Values estimated by a neural network for possibly hypothetical materials (not first-principles results):

formula, space group, method, predicted band gap [eV]
Hf5H5N3S3, C2/c, ML-HSE06+D3, 2.40
rhombohedral As4N3Cl11, R3, ML-HSE06, 3.80
trigonal RaCa2MgSi2O8, P-3, ML-G0W0 with spin-orbit coupling, 7.93
tetragonal VU3Pa2Te4, P4/mmm, ML-HSE06, 0.00
Ba2Tl6V8FeO30, Pm, ML-HSE06, 1.62
tetragonal Ba(NH2)2, I-42d, ML-HSE06, 3.99
tetragonal AuS, I4/mcm, ML-HSEsol, 0.88
Rb2NaInBr6, Fm-3m, ML-HSE06, 3.22
La9Sc7O24, P-1, ML-HSE06, 5.60
tetragonal Ag2CoGaTe4, I-42m, ML-HSE06, 0.07
Pt2NiBC, P4/mmm, ML-HSE06, 0.00
AgAu4, C2/m, ML-HSE06, 0.00
Sr2RhGa2, C2/m, ML-HSE06, 0.00
tetragonal PbLiCl4, I-4, ML-HSE06, 1.35
rhombohedral Cs6Al3SCl10, R3c, ML-HSE06, 3.19
orthorhombic Cu2AlHf2As3Se2, Imm2, ML-HSE06, 0.00